Task: estimate the ML-DFT-r2SCAN result for ZrYGeN (P-6m2).
Answer: cohesive energy per atom with spin-orbit coupling (SOC) 5.89 eV per atom

Q: What does ML-r2SCAN with HSE06 band edges give for Mg incorporated on the Cu sublattice in CuTb3SiSe7 (P6_3, no. 173) (in the growth environment that most promotes this defect) (remark: further charges may be stable)?
A: The energy of formation for net charge +1 with the electron chemical potential at the VBM is -0.36 eV.